A fitted model's guesses for real and hypothetical materials (not calculations).

Calculations on LiLa2VO6 (C2) with ML-DFT-r2SCAN yield an electronic part of the relative permittivity (ε_el) of 4.11.
Calculations on orthorhombic ErP5O14 with ML-DFT-r2SCAN yield an electronic part of the relative permittivity (ε_el) of 2.56.
With ML-DFT-r2SCAN, we obtain for CdZn2S3 (Cc) a r2SCAN high-frequency relative permittivity of 5.48.
Calculations on Ba2PaP3 (C2/m) with ML-DFT-r2SCAN yield a r2SCAN high-frequency relative permittivity of 11.2.
With ML-DFT-r2SCAN, we obtain for Nb2SbO6F (P21/c) a r2SCAN high-frequency relative permittivity of 5.36.
Calculations on RbLiO2 (P1) with ML-HSE06, on the structure from r²SCAN yield a high-frequency dielectric constant (HSE06) of 2.43.
Calculations on AuTa(PO4)2 (C2/m) with ML-DFT-HSE06 yield an electronic part of the relative permittivity (ε_el) of 2.94.
With ML-DFT-HSE06, we obtain for CdSe (P3221) an electronic part of the relative permittivity (ε_el) of 7.54.
Calculations on CaY2O4 (Cmcm) with ML-PBE0 yield an electronic part of the relative permittivity (ε_el) of 3.62.
With ML-DFT-HSE06, we obtain for PH4SrCl3 (P1) an electronic part of the relative permittivity (ε_el) of 2.73.
Calculations on LiTa3O8 (Cm) with ML-DFT-r2SCAN yield an electronic part of the relative permittivity (ε_el) of 4.40.
With ML-r²SCAN and r²SCAN+rVV10, we obtain for CaSn3Te4 (R-3m) an electronic part of the relative permittivity (ε_el) of 22.2.